Surrogate-model predictions

compound & space group & case & functional & remark & result \\
\hline
rutile SnO2 & P42/mnm & F on O's site next to Mg on Sn's site & estimated HSE06 & shallow levels aren't counted & transition level above valence band (0/-1) 0.9 eV \\
c-indium oxide & - & Te-on-O substitution adjacent to an interstitial K atom & ML-HSE06 & shallow levels aren't counted & transition level above valence band (+3/+1) 1.01 eV \\
monoclinic hafnium oxide & - & I-on-O substitution adjacent to an In-on-Hf substitution & ML-HSE06 & shallow levels aren't counted & transition level above valence band (+4/+2) 0.75 eV \\
diamond-cubic Ge & Fd-3m & Bi on Ge's site next to interstitial Li & ML-HSE06 & shallow levels aren't counted & transition level above valence band (+2/0) 0.58 eV \\
monoclinic gallium oxide & - & P-on-O substitution adjacent to an interstitial H atom & surrogate HSE06 & shallow levels aren't counted & transition level above valence band (+2/0) 2.06 eV \\
wurtzite aluminum nitride & P6$_3$mc & K-on-Al substitution adjacent to an interstitial vanadium atom & surrogate HSE06 & shallow levels aren't counted & transition level above valence band (0/-1) 3.9 eV \\
carbon (C) & Fd$\bar{3}$m & substitutional K dopant adjacent to an interstitial Li atom & ML-estimated HSE06 & shallow levels aren't counted & transition level above valence band (+1/0) 0.96 eV \\
c-silicon & - & interstitial Fe atom adjacent to an interstitial Fe atom & ML-HSE06 & shallow levels aren't counted & transition level above valence band (+2/+1) 0.39 eV \\